Estimates for ideal, clean interfaces

We ran ML-r2SCAN+rVV10 on Re(10-10) grown on MgPd(111) and found that its work of separation is 3.29 J/m².